According to ML-r2SCAN+U, the (010) surface of LiV4O10 [Pmn21] (from the bulk band edges) has an ionization potential of 6.98 eV.